Estimates for ideal, clean interfaces

ML-r²SCAN+rVV10 run on orthorhombic Ag5SbS4(110) on top of hexagonal BN(0001) finished: ideal work of separation (W_sep) = 0.26 J/m²
ML-r²SCAN+rVV10 run on cubic ZrRh3(111) on top of hexagonal SrAg5(0001) finished: ideal work of separation (W_sep) = 2.93 J/m²